Estimates, from a fitted model

compound | ML-estimated band gap [eV]
Ca₂Co₂O₇ is 0.79
BaSr5O6 is 5.04
CuGaGeTe₄ is 0.70
Zn₂.₄PHg₀.₆S₄Br (P6₃mc, no. 186) is 3.01
C₅H₆O₇Y₀.₉Gd₀.₁ is 4.93
Sr2ScSb0.9Nb0.1O6 (P21/c) is 3.56
AlLaS3 (Pnma) is 2.90
CsLaTe₂ is 2.63